These calculated values have been blurred a little, so none is exact

Calculations on S on Si's site next to Zn on Si's site in diamond cubic Si (space group Fd-3m) with approximate HSE06 yield a binding energy in the neutral charge state of 3.15 eV.
Calculations on one La atom in place of a host Hf atom and S on the O sublattice side by side in monoclinic HfO2 (space group P21/c) with approximate HSE06 (remark: the host may rearrange around La_Hf–S_O(+3); a level of La_Hf–S_O may be missing) yield a transition level above valence band (+3/+1) of 1.86 eV.